In place of calculations or measurements, all entries below give a machine-learned model's estimate of what the named method would yield. Some random noise has been added.

In the case of an extra Pt atom between lattice sites trapped by the vacancy-centred Bi3V cluster in Si, the trapping energy (energy released when the neutral cluster binds one more neutral interstitial) from surrogate HSE06 is 1.5 eV.
For the Cu_i defect immediately neighbouring F occupying one Ge site in SiGe (F-43m), the neutral complex binding energy expected from surrogate HSE06 is 2.5 eV.
[surrogate HSE06] The incremental binding energy (separate cluster and interstitial minus the combined complex, all neutral) for an extra Ru atom between lattice sites attached to the vacancy-centred Si2V cluster in Ge (Fd-3m) is 4.7 eV.
Property: defect-pair binding energy (all species neutral, positive for attraction); system: a pair of adjacent defects in silicon comprising the Li-on-Si substitution and one Mg atom in place of a host Si atom; surrogate HSE06 value: about 1.9 eV.
System: a complex of an extra Mn atom between lattice sites and an interstitial Fe atom at nearest-neighbour separation in germanium; functional: surrogate HSE06; defect-pair binding energy (all species neutral, positive for attraction): about 2.0 eV.
The surrogate HSE06 number for the neutral-state binding energy of the nearest-neighbour pair of the Cu interstitial and S occupying one Si site in SiGe, ordered as zinc blende (the real alloy is random) is about 0.91 eV.
Applied to a substitutional Cd atom in the first coordination shell of an interstitial F atom in silicon, surrogate HSE06 gives the defect binding energy (pair and separate parts all uncharged, positive means bound) as 1.3 eV.
Q: What is the surrogate HSE06 neutral binding energy (referenced to the two isolated neutral defects, positive if pairing is favoured) for one vanadium atom in an interstitial position paired with one Pd atom in an interstitial position at nearest-neighbour distance in silicon? A: 0.5 eV.
Note that the surrogate HSE06 defect-pair binding energy (all species neutral, positive for attraction) for the first-neighbour pair formed by Ag at an interstitial site and Ga substituting for Si in Si (Fd-3m) is 1.2 eV.
With surrogate HSE06, the binding energy for substitutional Br on the Ge site next to Mn substituting for Si in SiGe (F-43m) (remark: all defects neutral) is 2.5 eV.
Note that the surrogate HSE06 pairing energy (isolated neutral defects minus neutral pair, positive if bound) for Be occupying one Si site next to substitutional Se in Si is 2.8 eV.
Using surrogate HSE06, we find that the defect binding energy (pair and separate parts all uncharged, positive means bound) for a substitutional Mo atom in the first coordination shell of substitutional Ti on the Si site in Si is 2.2 eV.
